Machine-learning estimates, not calculations

elemental silicon-I, interstitial cobalt adjacent to interstitial hydrogen by ML-predicted HSE06 => binding energy (positive if they attract) (between neutral defects) 1.71 eV
hafnium orthosilicate (HfSiO4) (I41/amd), aluminum incorporated on the silicon sublattice adjacent to tin incorporated on the silicon sublattice by surrogate HSE06 (remark: shallow levels aren't counted) => transition level above valence band (+2/+1) 0.03 eV